Estimated by a model fitted to DFT

crystal, space group, case, functional, remark, result
4H-SiC, -, Sn_Si substitutional defect and interstitial O on neighbouring sites, ML-predicted HSE06, -, association energy for Sn_Si(0) + O_i(+1) → Sn_Si–O_i(+1) -0.1 eV
wurtzite GaN, P63mc, Ga_i-N_i complex, ML-predicted HSE06, -, association energy for Ga_i(+2) + N_i(0) → Ga_i–N_i(+2) 2.69 eV
"Hf0.5Zr0.5O2 in hafnia's polar orthorhombic form, with Hf and Zr in alternate (001) planes", -, Ta on Hf's site next to interstitial Be, ML-HSE06, -, association energy for Ta_Hf(+1) + Be_i(0) → Ta_Hf–Be_i(+1) 0.37 eV
diamond cubic Si, Fd-3m, complex of Pd at a Si site and interstitial Li, ML-estimated HSE06, -, energy gain upon Pd_Si(0) + Li_i(+1) → Pd_Si–Li_i(+1) 0.32 eV
bixbyite In2O3, -, Fe-on-In substitution with the N_i defect as its nearest neighbour, ML-HSE06, shallow levels aren't counted, transition level above valence band (+2/+1) 1.25 eV
diamond (C), -, V_C-Li_i complex, estimated HSE06, shallow levels aren't counted, E(+1/0) − E_VBM 0.79 eV
wurtzite AlN, P63mc, nearest-neighbour pair of a vacant N site and a vacant N site, ML-predicted HSE06, -, fixed-charge binding energy (q = 0) 1.03 eV
litharge-type SnO, -, Mn(i)(+3), estimated r2SCAN, -, hopping barrier for long-range diffusion 0.77 eV
rutile SnO2, -, single C atom replacing Sn with one N atom in an interstitial position as its nearest neighbour, ML-estimated HSE06, -, pair binding energy (C_Sn(0) + N_i(+1) → C_Sn–N_i(+1)) 2.06 eV
Al2O3, -, "Mg(i) carrying total charge 0, θ-phase", ML-estimated HSE06, -, long-range migration barrier 0.59 eV
monoclinic HfO2, -, complex of Li substituting for Hf and a Si atom occupying a Hf site, ML-predicted HSE06, -, "binding energy, neutral complex from neutral partners 1.25 eV"
zinc-blende SiGe, -, "Au substituting for Ge adjacent to the As_Si substitutional defect, an ordered alloy", estimated HSE06, shallow levels aren't counted, distance of the -1/-2 level below the conduction band 0.09 eV
fluorite CeO2, -, Cl_O-Sc_Ce complex, ML-estimated HSE06, shallow levels aren't counted, +3/+2 thermodynamic level (from VBM) 0.38 eV
HfSiO4, I41/amd, Al on the Si sublattice paired with Al at a site normally held by Hf at nearest-neighbour distance, surrogate HSE06, shallow levels aren't counted, ε(+1/0) referenced to the valence band edge 0.26 eV
CuAu-I ordered InGaAs2, -, "nearest-neighbour pair of Te on the As sublattice and a single Ta atom replacing In, an ordered alloy", estimated HSE06, -, binding energy (positive if they attract) (between neutral defects) 0.26 eV
quartz (SiO2), P3221, phosphorus at an oxygen site paired with a vacant silicon site, estimated HSE06, -, binding energy (positive if they attract) (between neutral defects) 7.64 eV